ML-DFT-r2SCAN gives Be3Ac4O9 in P212121, no. 19 an electron band mass of 0.57 m_e.
ML-DFT-r2SCAN gives CrCa2N3 in P-1, no. 2 an electron band mass of 1.72 m_e.
ML-DFT-r2SCAN predicts that the (100) surface plane of InNa8Ag7Cs16Cl48 in Fm-3m, no. 225 has a surface energy γ of 0.21 J/m2.
ML-DFT-HSE06 predicts that scandium substituting for potassium in LaKTe2 in R-3m, no. 166 (remark: further charges may be stable) has a (+1/0) defect level above the top of the valence band of 2.13 eV.
ML-r²SCAN with HSE06 band edges predicts that an oxygen vacancy in Zn2Ge7O16 in P-4b2, no. 117 (under the most favorable growth conditions for the defect) (remark: further charges may be stable) has a midgap formation energy of 0.43 eV.
ML-DFT-HSE06 predicts that the (112) surface plane of ZnCaSi2P4 in I-4, no. 82 (from the bulk band edges) has an ionization potential of 5.30 eV.
ML-r²SCAN+rVV10 gives cubic ScB12 (110) covered by cubic TiN (100) (remark: this method failed a lab check) a work of separation of 2.29 J/m2.
ML-DFT-HSE06 predicts that Cu2RaBaH8 in I4/mcm, no. 140 has an estimated bandgap of 2.33 eV.
ML-r²SCAN+rVV10 predicts that the (110) surface plane of Ru2NbAl in Fm-3m, no. 225 has a vacuum work function of 4.59 eV.
ML-r²SCAN+rVV10 with HSE06 band edges gives Re (0001)/Y2SiO5 (001) a Schottky barrier to the conduction band of 3.11 eV.
ML-r²SCAN with HSE06's shift predicts that amorphous hafnium lanthanum silicon oxide (La/(Hf+La+Si) = 0.16, Si/(Hf+La+Si) = 0.06) (remark: a learned potential made the glass; this method failed a lab check) has an estimated Tauc optical gap of 5.57 eV.
ML-DFT-HSE06 predicts that V vacancy in BaV2B2SO11 in P-1 (remark: further charges may be stable) has a (+1/0) defect level above the top of the valence band of 0.87 eV.
ML-DFT-HSE06 predicts that Na3LiPd2N8 in Pm has an ε∞ of 4.48.
ML-DFT-r2SCAN gives VSrKSe4 in P21/m, no. 11 a direction-averaged coefficient of linear thermal expansion (CLTE) at 300 K of 25.1 ppm/K.
ML-DFT-r2SCAN gives Hg3S4 in P-1, no. 2 a K0 of 22.2 GPa.
ML-r²SCAN+rVV10 gives Nb(110) on Ta3N5(011) (pseudobrookite structure) (remark: this method failed a lab check) a work of separation of 2.89 J/m2.
ML-DFT-r2SCAN gives amorphous Ti–Ca–W (76 at.% Ti, 21 at.% Ca and 3 at.% W) (remark: a learned potential made the glass) a ρ of 3.80 g/cm³.
ML-r²SCAN with HSE06 band edges gives 6H-SiC (0001) covered by YRh5 (remark: this method failed a lab check) a Schottky barrier to the conduction band of 1.12 eV.
ML-DFT-r2SCAN predicts that the (110) surface plane of ZrCaGeO5 in C2/c, no. 15 (from the bulk band edges) has an ionization potential of 7.53 eV.
ML-r²SCAN+U gives HfNi16Si7O32 in P-43m, no. 215 a shear modulus G of 94 GPa.
ML-r²SCAN with HSE06 band edges gives Si (111) covered by Er5Si3, with interfacial Sr (remark: this method failed a lab check; 4f levels left out) a Schottky barrier to the conduction band of 0.33 eV.
ML-r²SCAN+rVV10 with HSE06 band edges predicts that carbon substituting for selenium in Ag2BaGeSe4 in I222, no. 23 (under the most favorable growth conditions for the defect) (remark: further charges may be stable) has a midgap formation energy of 4.07 eV.
ML-DFT-r2SCAN gives the (101) surface plane of Os3Pu5 in I4/mcm, no. 140 a vacuum work function of 2.94 eV.
ML-DFT-r2SCAN predicts that ZnMg3Y4 in P4/mmm, no. 123 has a shear modulus G of 28.3 GPa.